Predictions of a model fitted to DFT for known or invented materials (not first-principles results)

At the ML-r2SCAN+U level, LuFeTeO₆ (P-31c, trigonal) shows a hole mass of 8.2 mₑ.